Surrogate-model predictions

compound	system	functional	result
m-HfO2	single Ag atom replacing Hf in the first coordination shell of the Co_i defect	ML-HSE06	fixed-charge binding energy for Ag_Hf(-2) + Co_i(+2) → Ag_Hf–Co_i(0) 2.49 eV
sapphire (Al2O3)	Mn interstitial immediately neighbouring the S_O substitutional defect	estimated HSE06	energy gain upon S_O(0) + Mn_i(+1) → S_O–Mn_i(+1) 0.39 eV